{"compound": "Mg3Cr4S11", "space_group": "Cmmm", "method": "ML-r²SCAN", "Poisson ratio (ν)": 0.359}
{"compound": "Gd4Ge2Bi", "space_group": "I-42d", "method": "ML-r²SCAN", "d ln M/d ln V": 0.07}
{"compound": "Sr8Ba8O15S", "space_group": "C2/c", "method": "ML-r²SCANh", "estimated energy gap including spin-orbit interaction [eV]": 3.65}
{"compound": "Cu2AsPO7", "space_group": "Cm", "method": "ML-r²SCAN and HSE06", "absolute value of the hydrostatic piezoelectric charge coefficient [pC/N]": 3.64}
{"compound": "Ta2Ti", "space_group": "I4/mmm", "method": "ML-r²SCAN", "DOS(E_F) [per eV per atom]": 1.38}
{"compound": "NbLiSe2", "space_group": "Cm", "method": "ML-HSE", "estimated minimum direct band gap [eV]": 1.50}
{"compound": "CdRb2Br4", "space_group": "Pnma", "method": "ML-r²SCAN + SOC", "coefficient α of the linear-in-k spin splitting in the conduction band [eV Å]": 0.0000}
{"compound": "K3BaCl6", "space_group": "Cmmm", "method": "ML-r²SCAN", "hole effective mass along the c axis [m0]": 4.8}